Estimates from a network trained on simulations.

When O-terminated diamond(100) contacted by PdSi is calculated with ML-r2SCAN with HSE06 band edges (remark: this method failed a lab check), the n-SBH is 2.96 eV.